Within ML-r²SCAN+rVV10, AgScTe$_2$ (C2/m) is found to have a bulk modulus K of 46 GPa.

the VRh$_2$(131) surface (Cmcm) was studied in ML-r²SCAN, where its surface energy equals 2.4 J/m^2.

GaCu4SnGeSe5 (I-4m2) was studied in ML-r²SCAN+rVV10, where its bulk modulus K equals 70 GPa.

amorphous SiAsTeSe (atomic ratio Si:As:Te:Se = 20:36:29:15) was studied in ML-r²SCAN+D3 (remark: a learned potential made the glass), where its predicted bandgap without tail states equals 1.4 eV.

A neutral Bi monovacancy (V$_\text{Bi}$) in SrAu$_3$Bi$_3$ (P6$_3$/m) (Bi-rich) was studied in ML-r²SCAN, where its E$_{form}$ equals 0.9 eV.

The (110) surface of AlWTaO6 (P42nm) was studied in ML-r²SCAN, where its surface energy equals 1.2 J/m^2.

the interface of SrTiO$_3$ with BaZr$_{0.75}$Ti$_{0.25}$O$_3$ on a (001) GdScO$_3$ substrate was studied in an ML model of a dielectric-dependent hybrid + SOC (remark: this method failed a lab check), where its valence band offset (SrTiO$_3$ relative to BaZr$_{0.75}$Ti$_{0.25}$O$_3$) equals 0.5 eV.

Within ML-r²SCAN+rVV10, the Rh(001)/TaN-terminated TaN(10$\bar{1}$1) (tungsten carbide type) interface (remark: this method failed a lab check) is found to have an ideal work of separation of 4.6 J/m^2.

PdSn$_3$O$_8$ (R$\bar{3}$m) was studied in ML-r²SCAN+U, where its conduction-band effective mass equals 1.0 m₀.

Within ML-r²SCAN+rVV10, amorphous Al92Zr8 oxynitride with 50% N (remark: a learned potential made the glass) is found to have a per-atom formation energy of -2.3 eV/atom.

Within ML-r²SCAN, Ag$_2$Sr$_6$Cr$_2$ON$_8$ (P$\bar{1}$) is found to have an E$_{form}$ of -1.0 eV/atom.

Dy3GaO6 (Cmc21) was studied in ML-r²SCAN (remark: without LO-TO splitting), where its highest-frequency Γ mode without LO–TO splitting equals 673 cm^-1.